{"formula": "MgSc4S5", "sg": "I4/m", "xc": "ML-r²SCAN", "bare plasma frequency ω_pl [eV]": 4.5}
{"formula": "TiMo5Si2", "sg": "P-4m2", "xc": "ML-r²SCAN", "bare plasma frequency ω_pl [eV]": 4.5}
{"formula": "LiZr2Ag2Al", "sg": "Pmma", "xc": "ML-r²SCAN", "bare plasma frequency ω_pl [eV]": 3.1}
{"formula": "Hf2AgGa2", "sg": "Pmma", "xc": "ML-r²SCAN", "bare plasma frequency ω_pl [eV]": 3.2}
{"formula": "Pd4Zn2CrSr", "sg": "P4/mmm", "xc": "ML-r²SCAN", "bare plasma frequency ω_pl [eV]": 2.9}
{"formula": "Ti7Al4B6N2", "sg": "C2/m", "xc": "ML-r²SCAN", "bare plasma frequency ω_pl [eV]": 2.9}
{"formula": "Y2Zr5TeRh2", "sg": "I4/mmm", "xc": "ML-r²SCAN", "bare plasma frequency ω_pl [eV]": 2.6}
{"formula": "Ti3CoIr2", "sg": "P4/mmm", "xc": "ML-r²SCAN", "bare plasma frequency ω_pl [eV]": 4.0}
{"formula": "TiZr2N3", "sg": "P-3m1", "xc": "ML-r²SCAN", "bare plasma frequency ω_pl [eV]": 7.4}
{"formula": "Zr9V6Te2N4", "sg": "C2/m", "xc": "ML-r²SCAN", "bare plasma frequency ω_pl [eV]": 1.9}
{"formula": "LaZn2Bi", "sg": "Pna21", "xc": "ML-r²SCAN", "bare plasma frequency ω_pl [eV]": 2.1}
{"formula": "CaFeNiP2", "sg": "I-4m2", "xc": "ML-r²SCAN", "bare plasma frequency ω_pl [eV]": 2.8}
{"formula": "cerium metal", "sg": "P6_3/mmc", "xc": "ML-r²SCAN", "unscreened plasma frequency ω_p from the r²SCAN functional [eV]": 4.1}
{"formula": "AlCoPbN", "sg": "Amm2", "xc": "ML-r²SCAN, from the Fermi surface", "average plasma frequency ω_p [eV]": 3.4}
{"formula": "hafnium monosulfide", "sg": "P-6m2", "xc": "ML-r²SCAN+rVV10, from the Fermi surface", "average plasma frequency ω_p [eV]": 1.1}
{"formula": "Zr8Ni3Pd", "sg": "C222", "xc": "ML-r²SCAN", "bare plasma frequency ω_pl [eV]": 2.4}
{"formula": "Mg4FeNi2Ir9", "sg": "Pmm2", "xc": "ML-r²SCAN", "bare plasma frequency ω_pl [eV]": 3.3}
{"formula": "LaMg2Al6", "sg": "P4/mmm", "xc": "ML-r²SCAN", "bare plasma frequency ω_pl [eV]": 5.6}
{"formula": "Mn2Fe3Ni6PdW2", "sg": "Pccm", "xc": "ML-r²SCAN", "bare plasma frequency ω_pl [eV]": 3.0}
{"formula": "ScZrTa3Os5", "sg": "R3m", "xc": "ML-r²SCAN", "bare plasma frequency ω_pl [eV]": 3.8}
{"formula": "Sc2Se", "sg": "C2/m", "xc": "ML-r²SCAN", "bare plasma frequency ω_pl [eV]": 2.0}
{"formula": "NaSmSn", "sg": "P63mc", "xc": "ML-r²SCAN", "bare plasma frequency ω_pl [eV]": 1.2}
{"formula": "SrCa2ScIn4", "sg": "R-3m", "xc": "ML-r²SCAN", "bare plasma frequency ω_pl [eV]": 4.4}
{"formula": "In6Ga2B", "sg": "Fm-3m", "xc": "ML-r²SCAN", "bare plasma frequency ω_pl [eV]": 7.1}
{"formula": "Hf3GeN", "sg": "Cmcm", "xc": "ML-r²SCAN, from the Fermi surface", "average plasma frequency ω_p [eV]": 3.6}
{"formula": "Ba3Ni2Rh3", "sg": "Cmcm", "xc": "ML-r²SCAN", "bare plasma frequency ω_pl [eV]": 2.3}
{"formula": "PdAu8", "sg": "I4/mmm", "xc": "ML-r²SCAN, from the Fermi surface", "average plasma frequency ω_p [eV]": 7.3}
{"formula": "Ca2Sn6In", "sg": "C2/m", "xc": "ML-r²SCAN", "bare plasma frequency ω_pl [eV]": 4.3}
{"formula": "Ca3Y4Te8", "sg": "C2/m", "xc": "ML-r²SCAN+rVV10", "bare plasma frequency ω_pl [eV]": 3.1}
{"formula": "Sr3ScSn3", "sg": "C2/m", "xc": "ML-r²SCAN", "bare plasma frequency ω_pl [eV]": 1.2}
{"formula": "La18Y2Al6Fe3Cu7", "sg": "P321", "xc": "ML-r²SCAN", "bare plasma frequency ω_pl [eV]": 1.6}
{"formula": "Er4AuGa12", "sg": "Im-3m", "xc": "ML-r²SCAN", "bare plasma frequency ω_pl [eV]": 4.0}